Estimates, from a fitted model

Each compound, then its ML-estimated highest phonon frequency [cm⁻¹]
RbBiBrF9: 600
CaO₅P₂: 1200
LiCa2IO6: 740
Sr₂ZnSi₁.₉Ge₀.₁O₇: 1000
Ag₂FeO₂: 520
C₂GeHf₃: 630
NaWO3F: 970
Ca₂ClNaO₆: 980
CdGa₄O₈Sr: 800
F₂Ga₂SSe₅: 530
B₄Ga₃NdS₁₂: 890
CaMnO₆Sm₂: 660
F₃K₃O₈P₂V₂: 1100
Li₂Nb₆NiO₁₇: 910
I₂Sm: 140
AsEuNa: 180